* V5Fe2Cl3O14 [P2221, orthorhombic]: ML-r2SCAN+U electron band mass 11 m₀
* Co2NCl [Pna21, orthorhombic], (100) surface plane: ML-r2SCAN meta-GGA ionization energy 5.3 eV
* Nb2AlC (0001) (P63/mmc) grown on CsCl (100) (Pm-3m): ML-r2SCAN+rVV10 (remark: this method failed a lab check) ideal work of separation (W_sep) 0.6 J m⁻²
* Ca6TiO8 [Fm-3m, cubic]: ML-r2SCAN meta-GGA static dielectric constant κ 15